Surrogate-model predictions

Formula, Symmetry, Case, Method, Remark, Result
rock-salt MgO, -, B at a site normally held by Mg and the As_Mg substitutional defect on neighbouring sites, ML-HSE06, shallow levels aren't counted, ε(+2/0) − E_V 4.3 eV
wurtzite AlN, -, Ga on Al's site next to interstitial Cr, ML-estimated HSE06, shallow levels aren't counted, transition level above valence band (+3/+2) 0.52 eV
monoclinic HfO2, P21/c, B on Hf's site next to Nb on Hf's site, estimated HSE06, shallow levels aren't counted, ε(-1/-2) above the valence band maximum 4.65 eV
"Hf0.5Zr0.5O2 in hafnia's polar orthorhombic form, with Hf and Zr in alternate (001) planes", -, tellurium in place of one oxygen atom beside carbon replacing an oxygen atom, estimated HSE06, shallow levels aren't counted, +8/+6 ionization level above the VBM 1.08 eV
4H-SiC, P63mc, F in place of one C atom paired with Nb on the Si site, ML-HSE06, shallow levels aren't counted, E(-1/-2) − E_VBM 3.1 eV
HfSiO4, I41/amd, complex of copper at a hafnium site and selenium replacing an oxygen atom, ML-estimated HSE06, shallow levels aren't counted, transition level above valence band (+2/+1) 0.97 eV
bixbyite In2O3, Ia-3, nearest-neighbour pair of Re occupying one In site and a single P atom replacing O, surrogate HSE06, shallow levels aren't counted, transition level above valence band (+8/+3) 0.59 eV
2H-MoS2, -, Be_Mo-Nb_Mo complex, estimated HSE06, shallow levels aren't counted, energy of the 0/-1 transition above the valence band top 0.16 eV
rutile SnO2, -, interstitial beryllium beside the tin vacancy, ML-predicted HSE06, shallow levels aren't counted, ε(+1/-1) referenced to the valence band edge 1.32 eV
wurtzite BeO, P63mc, Cu-on-Be substitution and an extra Ni atom between lattice sites side by side, ML-estimated HSE06, shallow levels aren't counted, (+2/+1) level measured from the valence band maximum 1.99 eV
rhombohedral perovskite LaAlO3, -, complex of a single Mo atom replacing Al and Ta occupying one Al site at nearest-neighbour separation, ML-estimated HSE06, shallow levels aren't counted, ε(0/-1) − E_V 4.97 eV
bixbyite Y2O3, -, one Mg atom in place of a host Y atom and one Al atom in place of a host Y atom on neighbouring sites, ML-estimated HSE06, shallow levels aren't counted, ε(0/-1) − E_V 1.28 eV
α-Al2O3, -, nearest-neighbour configuration of substitutional C on the Al site and interstitial Na, ML-estimated HSE06, shallow levels aren't counted, location of ε(+3/+2) above the valence band edge 0.17 eV
InGaZnO4, P2/m, "complex of B in place of one Ga atom and a K_Ga substitution, an ordered alloy", ML-HSE06, shallow levels aren't counted, transition level above valence band (+1/0) 0.53 eV
zinc-blende GaAs, F-43m, Ag_Ga substitutional defect with one Cu atom in place of a host Ga atom as its nearest neighbour, ML-estimated HSE06, shallow levels aren't counted, 0/-1 level relative to the VBM 0.22 eV
quartz (SiO2), P3221, 1NN complex of one Y atom in place of a host Si atom with Nb substituting for Si, ML-estimated HSE06, shallow levels aren't counted, ε(+1/0) − E_V 1.35 eV
zircon (ZrSiO4), -, Nb_Zr-V_Zr complex, surrogate HSE06, shallow levels aren't counted, "+2/+1 level, VBM-referenced 0.63 eV"
beta-Ga2O3, -, "nearest-neighbor pair of an extra, interstitial F atom and Mg in place of one Ga atom", surrogate HSE06, shallow levels aren't counted, thermodynamic charge transition level (-1/-2) from the valence band 1.87 eV
cubic diamond (C), -, "H_i interstitial beside an extra, interstitial fluorine atom", ML-predicted HSE06, shallow levels aren't counted, thermodynamic 0/-1 level above the valence band 3.65 eV
zinc-blende AlAs, -, vacancy on the As site beside a Cu atom occupying an Al site, surrogate HSE06, shallow levels aren't counted, position of the +1/-1 level above the VBM 0.94 eV